tetragonal Ti2CrGe2 (No. 127) by ML-r2SCAN → Drude plasma frequency 2.43 eV
orthorhombic Y3Rh3Ga (No. 63) by ML-r2SCAN → Drude plasma frequency 3.09 eV
rhombohedral SrIn3 (No. 166) by ML-r2SCAN → Drude plasma frequency 4.38 eV
orthorhombic LaNi4Ru (No. 65) by ML-r2SCAN → Drude plasma frequency 3.73 eV
orthorhombic Ca3Ge3Pt (No. 63) by ML-r2SCAN → Drude plasma frequency 2.86 eV
tetragonal NbPtGa (No. 139) by ML-r2SCAN → Drude plasma frequency 4.69 eV
cubic Co2AuGa (No. 225) by ML-r2SCAN → Drude plasma frequency 5.57 eV
orthorhombic In2Ga2Cu8Sn3Ru2 (No. 65) by ML-r2SCAN → Drude plasma frequency 4.61 eV
Y3MgIn8 (R3m) by ML-r2SCAN → Drude plasma frequency 3.67 eV
Cu4LaS4 (I-42m) by ML-r2SCAN → Drude plasma frequency 2.13 eV
tetragonal Sr4La4Cu3Ni2Ag3 (No. 139) by ML-r2SCAN → Drude plasma frequency 2.88 eV
CaRuRhSi2 (I-4m2) by ML-r2SCAN → Drude plasma frequency 4.28 eV
Y2Cu7Ge3 (P2/m) by ML-r2SCAN → Drude plasma frequency 4.75 eV
hexagonal Zr2InSnAsRh (No. 190) by ML-r2SCAN → Drude plasma frequency 2.40 eV
monoclinic La3CuTe (No. 12) by ML-r2SCAN → Drude plasma frequency 1.82 eV
tetragonal NbPt9Bi2 (No. 123) by ML-r2SCAN → Drude plasma frequency 2.83 eV
tetragonal Sc2Pt2Zn (No. 127) by ML-r2SCAN → Drude plasma frequency 4.46 eV
hexagonal Mn2Ni3Ga (No. 194) by ML-r2SCAN → Drude plasma frequency 3.60 eV
cubic antiperovskite Ca3AuN by ML-r2SCAN → Drude plasma frequency 3.63 eV
orthorhombic Ca2AgZn5 (No. 63) by ML-r2SCAN → Drude plasma frequency 4.25 eV
orthorhombic LaNi2Ir (No. 62) by ML-r2SCAN → Drude plasma frequency 2.26 eV
Ag4Ga5 (I4/mmm) by ML-r2SCAN → Drude plasma frequency 7.31 eV
tetragonal Nb5Fe3 (No. 123) by ML-r2SCAN, from the Fermi surface → directionally averaged Drude plasma energy 4.37 eV
monoclinic La8CoAu2 (No. 12) by ML-r2SCAN → Drude plasma frequency 2.23 eV